* P42/mnm RuO2(101) on F-43m CuCl(110): ML-r2SCAN+rVV10 with HSE06 band edges (remark: this method failed a lab check) ΦBn 1.5 eV
* Ba2 Ca4 La3 N6 (space group No. 13): ML-r²SCAN shear modulus 17 GPa
* melt-quenched amorphous TeO₂-TiO₂-PbO (molar ratio 59:25:16): ML-r2SCAN+rVV10 (remark: a learned potential made the glass) Young's modulus 48 GPa
* Li8As2Po (space group Immm): ML-r²SCAN average linear thermal expansivity at room temperature 28 ppm/K
* P42/mnm MoO2(100) on P21/c Ba2TiO4(010): ML-r2SCAN+rVV10 with HSE06 band edges (remark: this method failed a lab check) ΦBn 4.2 eV
* Cs1 Cu3 Fr2 Te9 Th3 (space group No. 5), at 300 K: ML-r2SCAN+rVV10 lattice thermal conductivity without isotope scattering 0.6 W/mK
* K2ZnSe2 (space group Ibam): ML-r2SCAN+rVV10 and HSE06 ε(0) 8
* sodium metathioborate (NaBS₂) (space group No. 166), (0001) face: ML-r2SCAN+rVV10 ionization potential (IP) 5.1 eV
* Na1 Pt3 Si1 (space group No. 191): ML-PBEsol + spin-orbit coupling intrinsic resistivity at 300 K 15 uOhm cm
* interface of In₀.₃₁₂₅Ga₀.₆₈₇₅As₀.₇₅Sb₀.₂₅ with AlAs₁₋ₓPₓ (x = 0.0625), strained to InP (110): ML-HSE06 + spin-orbit coupling (remark: this method failed a lab check) valence band lineup (In₀.₃₁₂₅Ga₀.₆₈₇₅As₀.₇₅Sb₀.₂₅ measured from AlAs₀.₉₃₇₅P₀.₀₆₂₅) 0.7 eV
* Ir7 Pt1 Si8 (space group No. 6): ML-r²SCAN heat of formation -0.7 eV/atom
* Cu2ScGaO4 (space group P-3m1), Zr on Sc's site: ML-DD-RSH-CAM (remark: further charges may be stable) donor level (+/0) above Ev 3.3 eV